According to ML-HSE06 + spin-orbit coupling, an In0.25Ga0.75As0.1875Sb0.8125/InxGa1−xAs (x = 0.9375) heterostructure, (001) orientation, at the in-plane lattice constant of InP (remark: this method failed a lab check) has a valence band discontinuity ΔEv (positive if higher in the first layer) of 0.67 eV.
According to ML-HSE06 + spin-orbit coupling, a CdxMg1−xTe (x = 0.1875)/Cd0.6875Mg0.3125Se0.125Te0.875 heterostructure, (001) orientation, at the in-plane lattice constant of InAs (remark: this method failed a lab check) has a valence band discontinuity ΔEv (positive if higher in the first layer) of -0.31 eV.
According to ML-HSE06 + spin-orbit coupling, a ZnS1−xTex (x = 0.875)/MgSe heterostructure, (001) orientation, at the in-plane lattice constant of GaAs0.4375Sb0.5625 (remark: this method failed a lab check) has a valence band discontinuity ΔEv (positive if higher in the first layer) of 1.82 eV.
According to ML-HSE06 + spin-orbit coupling, a Si1−xGex (x = 0.875)/ZnxCd1−xS (x = 0.5) heterostructure, (110) orientation, at the in-plane lattice constant of InP (remark: this method failed a lab check) has a valence band discontinuity ΔEv (positive if higher in the first layer) of 1.89 eV.
According to ML-HSE06 + spin-orbit coupling, an InxAl1−xP (x = 0.9375)/Hg0.1875Cd0.8125S0.6875Se0.3125 heterostructure, (001) orientation, at the in-plane lattice constant of In0.5Ga0.5P (remark: this method failed a lab check) has a valence band discontinuity ΔEv (positive if higher in the first layer) of 0.50 eV.
At the ML-HSE06 + spin-orbit coupling level, an InxGa1−xN (x = 0.125)/MgxZn1−xO (x = 0.1875) heterostructure, (10−10) orientation, at the in-plane lattice constant of GaN (remark: this method failed a lab check) shows a valence band discontinuity ΔEv (positive if higher in the first layer) of 0.21 eV.
According to ML-HSE06 + spin-orbit coupling, an InxGa1−xAs (x = 0.6875)/ZnS1−xTex (x = 0.9375) heterostructure, (001) orientation, at the in-plane lattice constant of InP (remark: this method failed a lab check) has a valence band discontinuity ΔEv (positive if higher in the first layer) of 0.01 eV.
At the ML-HSE06 + spin-orbit coupling level, a ZnSe1−xTex (x = 0.625)/Al0.5625Ga0.4375As0.1875Sb0.8125 heterostructure, (001) orientation, at the in-plane lattice constant of ZnSe0.375Te0.625 (remark: this method failed a lab check) shows a valence band discontinuity ΔEv (positive if higher in the first layer) of -0.76 eV.
According to ML-HSE06 + spin-orbit coupling, a Si1−xGex (x = 0.34375)/Si0.78125Ge0.09375Sn0.125 heterostructure, (001) orientation, at the in-plane lattice constant of Si (remark: this method failed a lab check) has a valence band discontinuity ΔEv (positive if higher in the first layer) of -0.22 eV.
At the ML-HSE06 + spin-orbit coupling level, an InP/In0.4375Al0.5625As0.75P0.25 heterostructure, (001) orientation, at the in-plane lattice constant of GaSb (remark: this method failed a lab check) shows a valence band discontinuity ΔEv (positive if higher in the first layer) of -0.11 eV.
According to ML-HSE06 + spin-orbit coupling, an InxAl1−xAs (x = 0.5)/In0.5Al0.5As0.75P0.25 heterostructure, (001) orientation, at the in-plane lattice constant of GaAs (remark: this method failed a lab check) has a valence band discontinuity ΔEv (positive if higher in the first layer) of 0.13 eV.
According to ML-HSE06 + spin-orbit coupling, an In0.25Ga0.75As0.75Sb0.25/Al0.625Ga0.375As0.75Sb0.25 heterostructure, (001) orientation, at the in-plane lattice constant of GaAs (remark: this method failed a lab check) has a valence band discontinuity ΔEv (positive if higher in the first layer) of 0.39 eV.
According to ML-HSE06 + spin-orbit coupling, an InxGa1−xAs (x = 0.75)/GaAs1−xPx (x = 0.6875) heterostructure, (001) orientation, at the in-plane lattice constant of GaAs (remark: this method failed a lab check) has a valence band discontinuity ΔEv (positive if higher in the first layer) of 0.45 eV.
At the ML-HSE06 + spin-orbit coupling level, GaAs/In0.5625Ga0.4375As on In0.75Al0.25As(001) (remark: this method failed a lab check) shows a valence band discontinuity ΔEv (positive if higher in the first layer) of 0.20 eV.
At the ML-HSE06 + spin-orbit coupling level, a ZnxCd1−xSe (x = 0.5)/InxAl1−xAs (x = 0.9375) heterostructure, (001) orientation, at the in-plane lattice constant of GaP (remark: this method failed a lab check) shows a valence band discontinuity ΔEv (positive if higher in the first layer) of -1.02 eV.
According to ML-HSE06 + spin-orbit coupling, In0.5Ga0.5As/In0.6875Al0.3125As0.75Sb0.25 on InP(001) (remark: this method failed a lab check) has a valence band discontinuity ΔEv (positive if higher in the first layer) of -0.25 eV.
According to ML-HSE06 + spin-orbit coupling, a GaSb/In0.5625Al0.125Ga0.3125As0.25Sb0.75 heterostructure, (001) orientation, at the in-plane lattice constant of GaSb (remark: this method failed a lab check) has a valence band discontinuity ΔEv (positive if higher in the first layer) of 0.06 eV.
According to ML-HSE06 + spin-orbit coupling, In0.3125Al0.4375Ga0.25N/ZnO on Mg0.0625Zn0.9375O(0001) (remark: this method failed a lab check) has a valence band discontinuity ΔEv (positive if higher in the first layer) of -0.02 eV.
At the ML-HSE06 + spin-orbit coupling level, an InP/InxGa1−xP (x = 0.5) heterostructure, (001) orientation, at the in-plane lattice constant of InP (remark: this method failed a lab check) shows a valence band discontinuity ΔEv (positive if higher in the first layer) of -0.19 eV.
At the ML-HSE06 + spin-orbit coupling level, an In0.1875Al0.125Ga0.6875Sb/GaP heterostructure, (001) orientation, at the in-plane lattice constant of GaSb (remark: this method failed a lab check) shows a valence band discontinuity ΔEv (positive if higher in the first layer) of 0.43 eV.
At the ML-HSE06 + spin-orbit coupling level, an Al0.625Ga0.375As0.5P0.5/AlxGa1−xAs (x = 0.5625) heterostructure, (001) orientation, at the in-plane lattice constant of GaP (remark: this method failed a lab check) shows a valence band discontinuity ΔEv (positive if higher in the first layer) of -0.36 eV.
At the ML-HSE06 + spin-orbit coupling level, a Si1−xGex (x = 0.3125)/Si1−xGex (x = 0.1875) heterostructure, (110) orientation, at the in-plane lattice constant of Si0.25Ge0.65625Sn0.09375 (remark: this method failed a lab check) shows a valence band discontinuity ΔEv (positive if higher in the first layer) of 0.07 eV.
According to ML-HSE06 + spin-orbit coupling, AlAs0.0625Sb0.9375/CdSe on AlAs(001) (remark: this method failed a lab check) has a valence band discontinuity ΔEv (positive if higher in the first layer) of 1.33 eV.
According to ML-HSE06 + spin-orbit coupling, Al0.4375Ga0.5625As0.3125P0.6875/In0.3125Al0.6875As on InP(110) (remark: this method failed a lab check) has a valence band discontinuity ΔEv (positive if higher in the first layer) of 0.05 eV.
According to ML-HSE06 + spin-orbit coupling, In0.3125Ga0.6875As0.25Sb0.75/In0.375Ga0.625As on GaAs(110) (remark: this method failed a lab check) has a valence band discontinuity ΔEv (positive if higher in the first layer) of 0.90 eV.
According to ML-HSE06 + spin-orbit coupling, a ZnxMg1−xTe (x = 0.9375)/Al0.1875Ga0.8125As0.5Sb0.5 heterostructure, (001) orientation, at the in-plane lattice constant of InP (remark: this method failed a lab check) has a valence band discontinuity ΔEv (positive if higher in the first layer) of -0.28 eV.
According to ML-HSE06 + spin-orbit coupling, Al0.875Ga0.125As0.625P0.375/In0.125Ga0.875As on AlAs0.625P0.375(001) (remark: this method failed a lab check) has a valence band discontinuity ΔEv (positive if higher in the first layer) of -0.79 eV.
At the ML-HSE06 + spin-orbit coupling level, a GaAs1−xSbx (x = 0.9375)/InxGa1−xP (x = 0.875) heterostructure, (001) orientation, at the in-plane lattice constant of In0.5Ga0.5As (remark: this method failed a lab check) shows a valence band discontinuity ΔEv (positive if higher in the first layer) of 1.21 eV.
At the ML-HSE06 + spin-orbit coupling level, Ge0.9375Sn0.0625/Si0.875Ge0.09375Sn0.03125 on Ge(110) (remark: this method failed a lab check) shows a valence band discontinuity ΔEv (positive if higher in the first layer) of 0.61 eV.
At the ML-HSE06 + spin-orbit coupling level, an InP/Zn0.4375Cd0.5625S0.6875Te0.3125 heterostructure, (110) orientation, at the in-plane lattice constant of InAs0.75P0.25 (remark: this method failed a lab check) shows a valence band discontinuity ΔEv (positive if higher in the first layer) of 0.12 eV.
At the ML-HSE06 + spin-orbit coupling level, an AlxGa1−xAs (x = 0.6875)/CdxMg1−xS (x = 0.1875) heterostructure, (110) orientation, at the in-plane lattice constant of Ge (remark: this method failed a lab check) shows a valence band discontinuity ΔEv (positive if higher in the first layer) of 2.16 eV.
According to ML-HSE06 + spin-orbit coupling, a ZnxCd1−xSe (x = 0.8125)/In0.4375Ga0.5625As0.9375P0.0625 heterostructure, (001) orientation, at the in-plane lattice constant of GaAs (remark: this method failed a lab check) has a valence band discontinuity ΔEv (positive if higher in the first layer) of -0.94 eV.